Estimates, from a fitted model

Columns: ML-estimated formation enthalpy [eV/at.]; ML-estimated Debye temperature Θ_D [kelvin]; ML-estimated elastic modulus E [GPa]
AlLu3H12 -0.44, 418, 110
S1.7Ti1.3O6 -2.10, 353, 56
NH4Al(CrO4)2 -1.71, 578, 120
Se8O -0.08, 151, 23
HfSn3 -0.32, 221, 90
K6CuZn3Cl14 -1.77, 193, 21
BNiO2 -1.84, 634, 210
TbSbO4 -2.68, 422, 170